Machine-learning estimates for possibly hypothetical materials.

## Li4Cd12Te3Se13 (Cmce)
ML-DFT-r2SCAN results
predicted band gap: 0.91 eV

## K4Ag2FeCl8 (I4/mmm), neutral Ag vacancy, Ag-rich
ML-r²SCAN+rVV10 results
E<sub>f</sub>: -0.16 eV